Estimated by a model fitted to DFT

crystal  functional  remark  work of separation W<sub>sep</sub> [J/m²]
V<sub>3</sub>Sn(100)/CaIn<sub>2</sub>P<sub>2</sub>(0001)  surrogate r2SCAN+rVV10  this method failed a lab check: work of separation  2.5
Cu<sub>3</sub>Au(111)/RuO<sub>2</sub>(100)  surrogate r2SCAN+rVV10  -  1.65
YB<sub>6</sub>(111) (calcium hexaboride structure) covered by In(101)  surrogate r2SCAN+rVV10  this method has passed no lab check, and failed one on pairs that react  0.93
TiTc(110)/Mg<sub>2</sub>Ge(110)  surrogate r2SCAN+rVV10  this method failed a lab check: work of separation  3.09
Im-3m V(111) on I4/mmm Sr4P2O(101)  surrogate r2SCAN+rVV10  this method failed a lab check: work of separation  1.83
TaB(101) (CrB structure) covered by Cu(001)  surrogate r2SCAN+rVV10  this method has passed no lab check, and failed one on pairs that react  3.65
AlF<sub>3</sub>(01−12) (rhombohedral trifluoride structure) covered by Ni(111)  surrogate r2SCAN+rVV10  this method failed a lab check: a work of adhesion's change between two substrates  0.43
LaMg(110)/cubic CdS(110)  surrogate r2SCAN+rVV10  this method failed a lab check: work of separation  1.96
IrF<sub>3</sub>(10-14)/SiO<sub>2</sub>(100) [I-42d]  surrogate r2SCAN+rVV10  -  3.41
Bi<sub>2</sub>MgO<sub>6</sub>(110)/InS(100)  surrogate r2SCAN+rVV10  -  1.01
TiIr<sub>3</sub>(111)/LaMg<sub>3</sub>(111)  surrogate r2SCAN+rVV10  -  3.61
Ti<sub>6</sub>Ge<sub>5</sub>(011)/Pr<sub>2</sub>O<sub>2</sub>Te(103)  surrogate r2SCAN+rVV10  this method failed a lab check: work of separation  1.42
ScAl<sub>3</sub>(110)/Ag<sub>3</sub>PO<sub>4</sub>(110)  surrogate r2SCAN+rVV10  this method failed a lab check: work of separation  3.32
I-42d CuAlS2(110) on Pm-3m RbCaF3(110)  surrogate r2SCAN+rVV10  -  1
TbZn(110)/Re(10-10)  surrogate r2SCAN+rVV10  -  3.73
Mg(0001)/MgGeN<sub>2</sub>(010)  surrogate r2SCAN+rVV10  this method failed a lab check: work of separation  1.48
Fm-3m YB12(110) on Fd-3m MgIn2S4(100)  surrogate r2SCAN+rVV10  this method failed a lab check: work of separation  1.68
Bi<sub>2</sub>O<sub>2</sub>Te(112)/BaMoO<sub>4</sub>(101)  surrogate r2SCAN+rVV10  -  0.66
ThSe(100)/Cu<sub>2</sub>CdSnTe<sub>4</sub>(001)  surrogate r2SCAN+rVV10  this method failed a lab check: work of separation  1.19
Fdd2 Y3Ge5(010) on Pnma BaH2(011)  surrogate r2SCAN+rVV10  this method failed a lab check: work of separation  1.22
P6222 NbGe2(0001) on R-3m LiPb(10-11)  surrogate r2SCAN+rVV10  -  1.55
Ni<sub>3</sub>Sn<sub>4</sub>(100)/NiB(010)  surrogate r2SCAN+rVV10  -  2.76
Hf<sub>3</sub>Al<sub>3</sub>C<sub>5</sub>(0001)/Ba<sub>2</sub>TiSi<sub>2</sub>O<sub>8</sub>(100)  surrogate r2SCAN+rVV10  this method failed a lab check: work of separation  1.43
SnTe(100)/ThSiO<sub>4</sub>(110)  surrogate r2SCAN+rVV10  -  0.56